Estimates, from a fitted model

ML-estimated a lattice parameter [nm]:
CeCdAgP2 (No. 164) 0.4222
Zn3Ni1.94Pt0.06Si (No. 227) 0.950
Y2EuClO4 (No. 123) 0.4061
V4N5 (No. 87) 0.685
I-42d LiSb2CsSe4 0.787
Rb3YbTe3O12 (No. 161) 1.067
Ce3ZnGaS7 (No. 173) 1.026
Na3DyV2O8 (No. 164) 0.669
CaFe2As1.84P0.16 (No. 139) 0.3882
I4/mmm SmNi2Pb2 0.4468
AgBi0.85Sb0.15Se1.6S0.2Te0.2 (No. 225) 0.5950
SrP7O9 (No. 123) 0.813
LiDySn (No. 189) 0.671
P63/mmc Rb3Ti2Cl9 0.735
Zr5Co4Ge (No. 123) 0.3935
Zr3Co3O (No. 227) 1.112
Cu1.18Mn0.747Sn0.083As0.99 (No. 129) 0.4181
P63mc Na3Ca3GaAs4 0.928
InFe (No. 221) 0.4274
Fe1.8Ni0.96Co0.24P0.98Ge0.02 (No. 82) 0.946
Ti4MnC5 (No. 225) 0.5062
PrPtNi (No. 227) 0.710
K8SiSb4 (No. 227) 1.213
YMg6Si4Ga2 (No. 191) 0.6144
Li0.1Na0.9SbF6 (No. 225) 0.890
La5SnSb2 (No. 140) 0.985
Ce2BiSi2 (No. 139) 0.4471